formula; symmetry; system; theory; diffusion barrier [eV]
Zn3BeS4; No. 121; sulfur interstitial migration, path: the easiest; ML-HSE06 on a learned potential's paths; 0.40
SnS (stannous sulfide); No. 62; sulfur vacancy hopping, ion charge: -2, path: the easiest; ML-r2SCAN+rVV10 on a learned potential's paths; 0.64
BaGa2As2O7; No. 155; gallium vacancy hopping, ion charge: 3, path: the easiest; ML-r2SCAN on a learned potential's paths; 1.32
Ti2B3; Cmcm; B migration by the interstitial mechanism, path: the easiest; ML-r2SCAN on a learned potential's paths; 1.43
NaAg2PO4; No. 1; silver vacancy hopping, ion charge: 1, path: the easiest; ML-r2SCAN on a learned potential's paths; 0.14
MgTiSb2O8; No. 15; magnesium interstitial migration, ion charge: 2, path: the easiest; ML-r2SCAN on a learned potential's paths; 1.68
Ag5Au6Ge; No. 71; silver vacancy hopping, path: the easiest; ML-r2SCAN on a learned potential's paths; 0.43
KCu2PS4; Pmn21; Cu migration by the vacancy mechanism, charge: 1, path: the easiest; ML-HSE06 on a learned potential's paths; 0.68